Calculated results with some random noise added

{"formula": "rhombohedral LaAlO3", "case": "nearest-neighbour pair of N on the O sublattice and Hf on the Al sublattice", "xc": "approximate HSE06", "remark": "Hf_Al–N_O(+5) is lower with its parts further apart; Hf_Al–N_O(+5) may not be converged; Hf_Al–N_O(+4) has rearranged away from the named sites; Hf_Al–N_O(+4) may not be converged", "transition level below conduction band (+5/+4) [eV]": 5}